# Approximate values from a learned model for materials that may not exist

crystal & space group & case & theory & result \\
\hline
Hf$_2$TaWSi$_4$ (hafnium tantalum tungsten silicide) & R$\bar{3}$m, rhombohedral & (01$\bar{1}$8) surface & an ML model of the study of adsorption in HSE06 (starting from r2SCAN's structures) & adsorption energy of H by HSE06 -0.69 eV \\
Rh$_2$MgAl intermetallic & I4/mmm, tetragonal & - & ML-r2SCAN & plasma frequency 6.31 eV \\